Machine-learning estimates, not calculations

Within surrogate HSE, a Zr atom occupying a Ga lattice site neighboring a Li atom occupying a Ga lattice site in wurtzite GaN is found to have an E_bind ((Li_Ga-Zr_Ga) (q = -1) from Li_Ga (q = -2) + Zr_Ga (q = +1), energy released on pairing) of 1.19 eV.
Cl on O's site next to Ti on Mg's site in MgO (space group Fm-3m) was studied in ML-HSE, where its E_bind (p-type limit, EF = Ev, energy released on pairing) equals -0.92 eV.